GaAs/Zn0.25Mg0.75S0.6875Se0.3125 on GaAs0.375P0.625(001); ML-HSE06 + SOC (remark: this method failed a lab check); ΔEv (GaAs relative to Zn0.25Mg0.75S0.6875Se0.3125): 2.0 eV
Mg0.9375Cd0.0625Se/ZnSe heterojunction, coherently strained to (110)-oriented InAs; ML-HSE06 + SOC (remark: this method failed a lab check); ΔEv (Cd0.0625Mg0.9375Se relative to ZnSe): -0.9 eV